Estimates from a network trained on simulations for possibly hypothetical materials (not simulated directly):

When amorphous ZnO-SiO₂ (molar ratio 62:38) is calculated with ML-r2SCAN+rVV10 (remark: a learned potential made the glass), the Young's modulus is 79 GPa.
When amorphous B₂O₃-Al₂O₃-ZnO (molar ratio 66:28.2:5.8) is calculated with ML-r2SCAN+rVV10 (remark: a learned potential made the glass), the Young's modulus is 53 GPa.
When amorphous S₅₇As₂₄Ga₁₉ is calculated with ML-r2SCAN+rVV10 (remark: a learned potential made the glass), the Young's modulus is 25 GPa.
We ran ML-r2SCAN on amorphous Fe₅₇P₂₆Ni₁₇ (remark: a learned potential made the glass; the modulus is about 15% above a fully relaxed glass's) and found that its Young's modulus is 142 GPa.
We ran ML-r2SCAN+rVV10 on amorphous Ge₄₁Si₂₀Te₂₀Se₁₉ (remark: a learned potential made the glass) and found that its Young's modulus is 42 GPa.
When amorphous Si33Se60S7 is calculated with ML-r2SCAN+rVV10 (remark: a learned potential made the glass), the Young's modulus is 13 GPa.
We ran ML-r2SCAN+rVV10 on amorphous Hf15In16Te69 (remark: a learned potential made the glass) and found that its Young's modulus is 27 GPa.
When amorphous Al₂O₃-HfO₂-Nb₂O₅-Ta₂O₅ (molar ratio 44.8:40:12:3.2) is calculated with ML-r2SCAN+rVV10 (remark: a learned potential made the glass), the Young's modulus is 141 GPa.
We ran ML-r2SCAN on amorphous Co83B11Mn6 (remark: a learned potential made the glass; the modulus is about 15% above a fully relaxed glass's) and found that its Young's modulus is 160 GPa.
When amorphous Y52Al48 oxide is calculated with ML-r2SCAN+rVV10 (remark: a learned potential made the glass), the Young's modulus is 121 GPa.
When amorphous Mo54Ti18Nb28 is calculated with ML-r2SCAN (remark: a learned potential made the glass; the modulus is about 15% above a fully relaxed glass's), the Young's modulus is 124 GPa.
When amorphous Si₄₄B₂₅Fe₁₉P₁₂ is calculated with ML-r2SCAN (remark: a learned potential made the glass; the modulus is about 15% above a fully relaxed glass's), the Young's modulus is 137 GPa.
When amorphous Se₆₉Ge₂₅Si₆ is calculated with ML-r2SCAN+rVV10 (remark: a learned potential made the glass), the Young's modulus is 14 GPa.
We ran ML-r2SCAN+rVV10 on amorphous MgO-HfO₂ (molar ratio 51:49) (remark: a learned potential made the glass) and found that its Young's modulus is 141 GPa.
We ran ML-r2SCAN+rVV10 on amorphous Se₅₇Ge₁₉As₁₅Te₉ (remark: a learned potential made the glass) and found that its Young's modulus is 15 GPa.
We ran ML-r2SCAN+rVV10 on amorphous Si₅₃S₂₈Te₁₉ (remark: a learned potential made the glass) and found that its Young's modulus is 34 GPa.